Rough figures, taken from calculations and perturbed at random

According to approximate HSE06, a vacancy on the Ga sublattice paired with the Se_As substitutional defect at nearest-neighbour distance in zinc-blende GaAs has a transition level below conduction band (0/-1) of 1.07 eV. According to approximate HSE06, the Ti_Hf-Zr_Hf pair in HfO2 (space group Pca21) has a transition level below conduction band (+2/+1) of 5.98 eV.